Formula & Space group & Method & Linear spin-splitting coefficient of the conduction band [eV Å] \\
\hline
trigonal Mn$_4$Nb$_2$O$_9$ & P-3c1 & ML-r2SCAN + SOC & 0.000 \\
C21H17AsO & C2/m & ML-r2SCAN + SOC & 0.000 \\
trigonal FeSn$_2$(SN)$_6$ & P-3 & ML-r2SCAN + SOC & 0.000 \\
trigonal Sc$_3$SeBr$_4$Cl$_3$ & P3m1 & ML-r2SCAN + SOC & 0.070 \\
trigonal Ba$_2$H$_2$S & P-3m1 & ML-r2SCAN + SOC & 0.000 \\
Rb2NdAlCl6 & R3 & ML-r2SCAN + SOC & 0.115 \\
monoclinic PoS$_2$ & C2/m & ML-r2SCAN + SOC & 0.000 \\
trigonal TlPd$_2$S$_3$ & P-3m1 & ML-r2SCAN + SOC & 0.000 \\
monoclinic NaCs$_3$Ce$_2$S$_6$ & C2/m & ML-r2SCAN + SOC & 0.000 \\
monoclinic Ba$_3$Ge$_2$Sb$_4$ & C2/c & ML-r2SCAN + SOC & 0.000 \\
monoclinic SrBi$_2$WO$_7$ & P2$_1$/c & ML-r2SCAN + SOC & 0.000 \\
monoclinic Li$_3$Y$_2$BiO$_6$ & C2/m & ML-r2SCAN + SOC & 0.000 \\
tetragonal Cs$_3$ZnH$_5$ & I4/mcm & ML-r2SCAN + SOC & 0.000 \\
tetragonal Rb$_2$HgGeTe$_4$ & I-42m & ML-r2SCAN + SOC & 0.154 \\
orthorhombic Th$_{12}$MoW$_3$N$_{24}$ & Cmc2$_1$ & ML-r2SCAN + SOC & 0.072 \\
hexagonal CaHg$_2$O$_2$ & P6$_3$/mmc & ML-r2SCAN + SOC & 0.000 \\